Machine-learning estimates, not calculations

According to ML-r2SCAN+rVV10, a LaNi2(100) [Fd-3m]/FeAs2(101) [Pnnm] stack (remark: this method failed a lab check: work of separation) has a separation work of 2.64 J/m^2.